Estimated by a model fitted to DFT

germanium, pair made of a native germanium interstitial and a fluorine substitutional (Geᵢ–F_Ge)
functional: surrogate HSE06
binding energy (positive if they attract) (F_Ge(+1) + Ge_i(0) → F_Ge–Ge_i(+1)): 3.03 eV

monoclinic hafnium dioxide (No. 14), pair made of an oxygen vacancy and a nitrogen atom occupying an oxygen lattice site (V_O–N_O)
functional: ML-estimated HSE06
remark: shallow levels aren't counted
transition level above valence band (+7/+6): 0.21 eV

gallium(III) nitride, pair made of an interstitial fluorine atom and a carbon atom occupying a gallium lattice site (Fᵢ–C_Ga)
functional: estimated HSE06
binding energy (positive if they attract) (Fermi level at mid-gap): 1.48 eV

hexagonal La2O3 (P-3m1), C on La's site next to Sb on La's site
functional: ML-estimated HSE06
remark: shallow levels aren't counted
transition level above valence band (+1/-1): 3.91 eV